# A fitted model's guesses for known or invented materials (not calculations)

## BiInHf2Ti4O16 (space group P-1)
ML-r2SCAN+rVV10 shifted to the HSE06 gap results
double refraction at long wavelengths: 0.131